Estimates, from a fitted model

For each compound: ML-estimated thermal conductivity [W/(m K)]; ML-estimated bulk modulus [GPa]
P42/nmc Zr0.9Ce0.1O2: 4.7, 170
Li6CeScTe6S9: 1.2, 36
Fm-3m MnPNi2: 13, 160
La2CdSe4: 1.2, 60
Co0.3Ni2.7P2O8: 4.5, 120
Pd3I8Cl2: 1.2, 17
Na2Si3Sb3: 3.4, 34
Ru0.01Fe0.99As: 4.3, 120